{"formula": "Ac2Hg2GeSe8S8", "sg": "P-1", "xc": "ML-r²SCAN+rVV10", "remark": "without LO-TO splitting", "highest phonon wavenumber at q = 0 (without LO–TO splitting) [1/cm]": 426}